Surrogate-model predictions

Formula; Method; Remark; Result
thallium(10-11)/Nb3Se4(10-10); ML-r2SCAN+rVV10; -; work of separation (WoS) 1.02 J m-2
Hf3AlN(001)/YCu5(0001); ML-r2SCAN+rVV10; -; work of separation (WoS) 3.13 J m-2
Ir3Si(101)/rhombohedral alumina(01-12); ML-r2SCAN+rVV10; this method failed a lab check: work of separation; work of separation (WoS) 1.72 J m-2
bismuth(0001)/rutile-type germanium dioxide (100); ML-r2SCAN+rVV10; this method failed a lab check: a work of adhesion's change between two substrates; interfacial cleavage energy 0.34 J m-2
silicon ditelluride (0001)/hafnium monosilicide (001); ML-r2SCAN+rVV10; -; work of separation (WoS) 1.84 J m-2
Zr2N2S(0001)/lithium sulfide (111); ML-r2SCAN+rVV10; -; work of separation (WoS) 0.36 J m-2
Ni3Sn4(001)/barium molybdate (001); ML-r2SCAN+rVV10; this method failed a lab check: work of separation; work of separation (WoS) 0.57 J m-2
I41/amd ScPO4(100) on Fm-3m K2PdCl6(111); ML-r2SCAN+rVV10; -; work of separation (WoS) 0.51 J m-2